Neural-network predictions for materials that may not exist.

ML-DD-RSH-CAM gives N_Se in hexagonal ZnAgBSe3 [No. 176] (remark: further charges may be stable) a (0/-1) defect level above the top of the valence band of 0.50 eV.

ML-r²SCAN+rVV10 with HSE06 band edges gives V_Pd in monoclinic PdPtS4 [No. 12] (remark: further charges may be stable) a (0/-1) defect level above the top of the valence band of 0.77 eV.